Learned estimates of DFT results for possibly hypothetical materials (not calculations).

[ML-DFT (r2SCAN)] rhombohedral LiErTe2 (R-3m), (02-21)-oriented surface, from the bulk band edges (remark: 4f levels left out): E_vac − E_VBM = 4.98 eV